Provenance: each value below was estimated by a machine-learned model emulating the named method, and none was calculated or measured. Some random noise has been added.

The ML-estimated HSE06 data give the complex binding energy (sum of the two neutral formation energies minus that of the neutral pair) for zinc-blende ZnSe with a single Fe atom replacing Zn sitting right next to a single Sb atom replacing Zn as about 1.0 eV.
The ML-estimated HSE06 data give the binding energy (separated minus paired, all defects neutral) for the Mn_i defect immediately neighbouring substitutional Cl on the O site in GeO2 (P42/mnm) as -0.2 eV.
Going by ML-estimated r2SCAN+rVV10, the interfacial work of separation (both surfaces relaxed, impurity retained by the one that binds it more strongly) for Cu(111) on ZnTiO3(0001) (ilmenite structure) with S at an areal density of 13.5 nm^-2 between them (remark: this method failed a lab check: a work of adhesion's change between two substrates) should be 0.56 J/m2.
Result for a single B atom replacing Si with Se substituting for Ge as its nearest neighbour in SiGe, ordered as zinc blende (the real alloy is random), ML-estimated HSE06 level, pair binding strength (energy by which the neutral pair lies below its separate neutral constituents): 1.7 eV.
In the ML-estimated r2SCAN description of an interface between Pb and Ge(001) containing the Ti interstitial (remark: an idealized interface), the segregation energy (best interface site versus semiconductor bulk, negative values favour pile-up) is about -1.9 eV.
The ML-estimated r2SCAN prediction for the segregation energy per atom (most stable interface position minus a position inside the semiconductor) of a single Ga atom replacing Si at an interface site in the V3Si/SiGe(110) stack (remark: an idealized interface) is -0.4 eV.
The ML-estimated HSE06 number for the sequential binding energy (energy with which the preformed neutral cluster holds one further neutral interstitial) of interstitial vanadium held at a vacancy decorated with three B on adjacent substitutional sites in Ge (Fd-3m) is 4.4 eV.
The value we adopt for the ML-estimated HSE06 binding energy (neutral pair relative to its separate neutral parts, positive if bound) of the F_Se substitutional defect next to one Ti atom adsorbed on the sheet in monolayer WSe2 is 3.9 eV.
Note on the Pt3Sn(111)/MgF2(101) (rutile structure) interface after the addition of Cl at 3/4 monolayer coverage (remark: not checked against measurements): relaxed separation energy per unit area with ML-estimated r2SCAN is about 0.1 J/m2.
The interface segregation energy (lowest-energy interface site minus semiconductor bulk site) that ML-estimated r2SCAN assigns to the O interstitial at the interface between Hf2Si and Ge(001) (remark: an idealized interface) is -2.08 eV.
Estimated neutral binding energy (referenced to the two isolated neutral defects, positive if pairing is favoured) for Cl at an interstitial site with the Re-on-B substitution as its nearest neighbour in bulk hexagonal BN (ML-estimated HSE06): 1.8 eV.
For B-ended ReB2(0001) (rhenium diboride structure) coated with Pt(111), with a sheet density of 5.9e14 S atoms per cm² at the boundary (remark: this method has passed no lab check, and failed one on pairs that react), ML-estimated r2SCAN+rVV10 gives the impurity-modified work of separation as about 0.3 J/m2.
System: AgMg(110) on TiSi-ended Ti5Si3(10-11) (Mn5Si3 structure) with a sheet density of 1.3e15 F atoms per cm² trapped beneath the film (remark: this method has passed no lab check, and failed one on pairs that react); functional: ML-estimated r2SCAN+rVV10; relaxed work of adhesion: 1.03 J/m².
